Learned estimates of DFT results for real and hypothetical materials (not first-principles results):

Calculations on Na2GdIO6 (space group P21/c) with ML-r2SCAN, without spin-orbit coupling, over all directions yield an electron effective mass of 0.7 m0.
With ML-r2SCAN meta-GGA, we obtain for triclinic Bi$_3$CaHf$_6$Pt$_8$Sb$_3$Si (space group P-1) an electron effective mass of 0.5 m0.
With ML-r2SCAN meta-GGA, we obtain for monoclinic BiKO$_8$W$_2$ (space group C2/c) an electron effective mass of 2.1 m0.
Calculations on NdAgCl4 (space group C2/c) with ML-r2SCAN+rVV10 yield an electron effective mass of 1.5 m0.
Calculations on YVI5 (space group Pm) with ML-r2SCAN+U+rVV10 yield an electron effective mass of 2.1 m0.
Calculations on triclinic Ag$_3$NpSe$_6$V$_2$ (space group P-1) with ML-r2SCAN meta-GGA yield an electron effective mass of 7 m0.
With ML-r2SCAN meta-GGA, we obtain for tetragonal NbO$_7$RbSi$_2$ (space group P4bm) an electron effective mass of 2.7 m0.
Calculations on triclinic Ge$_3$K$_6$NpPa$_2$Se$_{12}$ (space group P-1) with ML-r2SCAN+rVV10 yield an electron effective mass of 16 m0.
With ML-r2SCAN+rVV10, we obtain for BiAl(CO3)(OH) (space group P63/m) an electron effective mass of 1.5 m0.
Calculations on triclinic C$_{12}$H$_{11}$ClO$_4$S (space group P-1) with ML-r2SCAN+rVV10 yield an electron effective mass of 7 m0.
With ML-r2SCAN meta-GGA, we obtain for monoclinic Bi$_{16}$HfO$_{40}$Zr$_7$ (space group Cm) an electron effective mass of 0.5 m0.
With ML-r2SCAN meta-GGA, we obtain for Ra3Hf16Sn3Se6O35 (space group P1) an electron effective mass of 0.9 m0.
With ML-r2SCAN+rVV10, we obtain for AcMgBiTe4 (space group Pnma) an electron effective mass of 0.4 m0.
Calculations on triclinic Hf$_2$MnN$_5$Ta (space group P-1) with ML-r2SCAN, without spin-orbit coupling, over all directions yield an electron effective mass of 0.8 m0.
With ML-r2SCAN+rVV10, we obtain for rhombohedral Br$_8$CsGa$_2$K (space group R-3) an electron effective mass of 0.5 m0.
Calculations on Li3TaPd3S4 (space group P-43m) with ML-r2SCAN meta-GGA yield an electron effective mass of 0.7 m0.
Calculations on monoclinic InK$_2$La$_3$P$_6$S$_{18}$ (space group C2) with ML-r2SCAN meta-GGA yield an electron effective mass of 5 m0.
With ML-r2SCAN+rVV10, we obtain for orthorhombic BaO$_{13}$Pt$_3$Rb$_9$SrTa$_2$ (space group Immm) an electron effective mass of 9 m0.
Calculations on Ca3S2Cl2 (space group C2) with ML-r2SCAN+rVV10 yield an electron effective mass of 0.7 m0.
With ML-r2SCAN, without spin-orbit coupling, over all directions, we obtain for monoclinic Ba$_3$O$_7$SiSr$_2$ (space group C2) an electron effective mass of 0.7 m0.
With ML-r2SCAN+rVV10, we obtain for C10H12O2S4W (space group P-1) an electron effective mass of 6 m0.
Calculations on triclinic O$_{24}$P$_6$Pa$_3$Ti (space group P1) with ML-r2SCAN+U yield an electron effective mass of 33 m0.
With ML-r2SCAN+rVV10, we obtain for rhombohedral Cl$_6$Co$_2$CuTl$_3$ (space group R3m) an electron effective mass of 6 m0.
With ML-r2SCAN meta-GGA, we obtain for orthorhombic GeInNaO$_4$ (space group Cmc2$_1$) an electron effective mass of 0.3 m0.